# Estimates from a network trained on simulations (not first-principles results)

## Sr3AlScO6 in R-3c, at 300 kelvin
ML-r2SCAN meta-GGA results
frequency below which heat is carried (50%): 81.7 cm-1